Read every value below as a machine-learned estimate of what the stated method would give, not as a calculation or measurement. Some random noise has been added.

If ML-estimated DFT-r2SCAN is used for Cd(0001) on BaWO₄(001) (scheelite structure) with 8.7 Al atoms per square nanometre between them (remark: not checked against measurements), the resulting separation energy per unit area (after relaxation, impurity kept on the side that minimizes the energy) is about 0.6 J m⁻².
For the relaxed adhesion energy (work per area to split the interface, minimized over which surface keeps the impurity) of CuPd(110) on Mo₂N(001) (anti-anatase structure) with H at 13.9 atoms per nm² where the two meet (remark: not checked against measurements), ML-estimated DFT-r2SCAN yields about 1.91 J m⁻².
For Cu(111) in contact with Li₂SiO₃(100) (lithium metasilicate structure) across an interface containing F at a coverage of 0.62 ML (remark: this method failed a lab check: a work of adhesion's change between two substrates), the interfacial work of separation at the ML-estimated r2SCAN+rVV10 level of theory is about 0.7 J m⁻².
Note on the Ag(111)-on-Ti-terminated Ti₅Si₃(0001) (Mn5Si3 structure) interface carrying 1.3e15 atoms/cm² of N (remark: this method has passed no lab check, and failed one on pairs that react): film-substrate work of separation (including relaxation, with the impurity remaining on the surface where it is more stable) with ML-estimated r2SCAN+rVV10 is about 1.07 J m⁻².
Here the relaxed separation work (lower of the values for leaving the impurity on the film or on the substrate) for a film of TiN(001) on Hf-terminated HfB₂(0001) (aluminium diboride structure) with B at 1/2 monolayer coverage at the interface (remark: this method has passed no lab check, and failed one on pairs that react) is given by ML-estimated r2SCAN+rVV10 as about 3.0 J m⁻².
The entry for a film of NiAl(110) on NbN(001) (rock salt structure) with 1.0e15 C atoms per square centimetre at the interface (remark: this method has passed no lab check, and failed one on pairs that react) records the ML-estimated r2SCAN+rVV10 work of separation after relaxation as 2.5 J m⁻².
This section concerns a layer of Os(0001) on a substrate of RuSi(110) (caesium chloride structure) with B at 0.38 monolayer coverage sandwiched between them (remark: not checked against measurements), whose work of separation (relaxed separated slabs minus the joined interface, per unit area, with the impurity on its preferred side) in ML-estimated DFT-r2SCAN is 3.6 J m⁻².
For the Os(0001)-on-NiGe(111) (MnP structure) interface carrying 11.4 atoms/nm² of Al (remark: not checked against measurements), ML-estimated DFT-r2SCAN gives the film-substrate work of separation (including relaxation, with the impurity remaining on the surface where it is more stable) as 2.05 J m⁻².
The ML-estimated r2SCAN+rVV10 prediction for the work of separation of Rh(001) deposited over 5.9 atoms of Cr per square nanometre on CaF₂(111) (fluorite structure) (remark: this method failed a lab check: a work of adhesion's change between two substrates) is 1.35 J m⁻².
Estimated work of separation (relaxed, with the impurity staying on whichever surface gives the lower energy) for RuO₂(110) (rutile structure) coated with Au(111), with 9.4 Mn atoms per square nanometre at the boundary (remark: not checked against measurements) (ML-estimated DFT-r2SCAN): 1.81 J m⁻².
The table lists the ML-estimated r2SCAN+rVV10 relaxed separation energy per unit area for an overlayer of Sn(100) on RuSi(110) (caesium chloride structure) with Ti at a dose of 1.4e15 cm^-2 at the buried interface (remark: this method has passed no lab check, and failed one on pairs that react) as about 2.97 J m⁻².
The relaxed work of separation (impurity left on the energetically preferred surface) that ML-estimated r2SCAN+rVV10 assigns to Re(0001) in contact with ZnO(101̄0) (wurtzite structure) across an interface containing 11.9 N atoms per square nanometre (remark: this method failed a lab check: a work of adhesion's change between two substrates) is 0.7 J m⁻².
We report the ML-estimated r2SCAN+rVV10 relaxed separation work for Ta(110) on MgO(001) (rock salt structure) with O at a coverage of 3/4 ML trapped beneath the film (remark: this method failed a lab check: a work of adhesion's change between two substrates) as 0.4 J m⁻².
In the case of the Al(001)/HfC(110) (rock salt structure) junction incorporating 5.5e14 H atoms per square centimetre (remark: this method has passed no lab check, and failed one on pairs that react), the relaxed separation work from ML-estimated r2SCAN+rVV10 is 2.7 J m⁻².
Within ML-estimated DFT-r2SCAN, the interfacial work of separation (both surfaces relaxed, impurity retained by the one that binds it more strongly) for an interface holding C at an areal density of 3.1 nm^-2 between Sn(100) and TaN(001) (rock salt structure) (remark: not checked against measurements) comes to 0.91 J m⁻².
Q: What is the ML-estimated DFT-r2SCAN impurity-modified work of separation for Pb(111) on MgF₂(110) (rutile structure) with O at 5.1 atoms per nm² trapped beneath the film (remark: not checked against measurements)? A: about 0.40 J m⁻².
With exchange and correlation described by ML-estimated r2SCAN+rVV10, the relaxed film-substrate work of separation for a film of Cu(001) on Sr-terminated SrMoO₃(001) (cubic perovskite structure) with an amount of Si equivalent to 0.85 ML at the interface (remark: this method has passed no lab check, and failed one on pairs that react) is 1.2 J m⁻².
